Rough figures, taken from calculations and perturbed at random

- HfO2 (Pca21), vacancy on the O sublattice adjacent to the Ti_Hf substitutional defect: approximate HSE06 energy of the +1/-1 transition above the valence band top 4.06 eV